These notes report only estimates from a machine-learned model of what the named methods would give, not calculations or measurements. Some random noise has been added.

The ML-predicted HSE06 number for the neutral-state binding energy of a single Na atom replacing Ge paired with one Ta atom in an interstitial position at nearest-neighbour distance in germanium is 2.81 eV.
Note on an extra Nb atom between lattice sites at an interface site in the Ti3Rh5/Si(110) stack (remark: an idealized interface): segregation energy per dopant atom with ML-predicted r2SCAN is -2.3 eV.
For a system consisting of a vacancy left by a missing Ge atom paired with interstitial F at nearest-neighbour distance in GeO2 (P42/mnm), the ML-predicted HSE06 binding energy (drop in energy from two distant neutral defects to one neutral pair) is 4.6 eV.
Turning to N substituting for Si at an interface site in the V5Si3 (relaxed from COD 1539602)/SiGe(001) stack (remark: an idealized interface), the ML-predicted r2SCAN minimum segregation energy (interface minus semiconductor interior, at the most favourable site) amounts to -3.8 eV.
System: InGaZnO4 (P2/m) in which a vacancy on the In sublattice has captured the O interstitial (remark: all defects neutral); functional: ML-predicted HSE06; defect-pair binding energy: 1.9 eV.
The separation energy per unit area (after relaxation, impurity kept on the side that minimizes the energy) that ML-predicted r2SCAN assigns to the Cu(111)/TaN-ended TaN(11-21) (ε-TaN structure) stack with S at 7.1 atoms per nm² between the layers (remark: not checked against measurements) is 1.1 J/m².
For the Li/Si(001) interface with B occupying one Si site (remark: an idealized interface), the segregation energy (final minus initial energy as the dopant leaves the semiconductor interior for the best interface site) expected from ML-predicted r2SCAN is -0.9 eV.
Within the ML-predicted HSE06 approximation, the neutral binding energy (referenced to the two isolated neutral defects, positive if pairing is favoured) for substitutional Ga on the Te site as a nearest neighbour of a single P atom replacing Mo in monolayer MoTe2 takes the value 1.9 eV.
If ML-predicted HSE06 is used for germanium containing an interstitial Ag atom attached to the vacancy-centred Al2V cluster (remark: all defects neutral), the resulting interstitial-to-cluster binding energy is about 3.0 eV.
The ML-predicted HSE06 result for the neutral-pair binding energy of substitutional Al on the Si site and Ag occupying one Si site in adjacent positions in the Si (Fd-3m) lattice is 1.1 eV.
Result for the vacancy-centred C2Sb2V cluster in Si, ML-predicted HSE06 level, total neutral-cluster binding energy: about 4.58 eV.
Turning to the W(110)/MoSi2(101) (molybdenum disilicide structure) interface after the addition of Cl at 12.4 atoms per nm² (remark: not checked against measurements), the ML-predicted r2SCAN relaxed interfacial work of separation amounts to 0.7 J/m2.
Note on a vacancy whose nearest neighbours include one P and three Bi in Ge (remark: all defects neutral): cumulative binding energy with ML-predicted HSE06 is 6.13 eV.
The ML-predicted HSE06 data give the defect-pair binding energy (all species neutral, positive for attraction) for a pair of adjacent defects in C (Fd-3m) comprising one Sn atom in place of a host C atom and Mn on the C sublattice as about 1.85 eV.
Q: What is the ML-predicted HSE06 neutral-state binding energy for a single Fe atom replacing Si in the first coordination shell of one H atom in place of a host O atom in α-quartz SiO2? A: 2.22 eV.
For the work of separation for a layer of Pd(001) on a substrate of C-ended tungsten carbide-type WC(0001) with an amount of F equivalent to 0.50 ML sandwiched between them (remark: this method has passed no lab check, and failed one on pairs that react), the ML-predicted r2SCAN+rVV10 value is 1.6 J/m².
Evaluating the neutral complex binding energy for one vanadium atom in an interstitial position directly beside Re substituting for Be in wurtzite BeO with ML-predicted HSE06 gives about 1.62 eV.
For Ba at a site normally held by Mo in the first coordination shell of a single Pt atom replacing Mo in monolayer MoS2, we find the ML-predicted HSE06 neutral complex binding energy to be 2.4 eV.
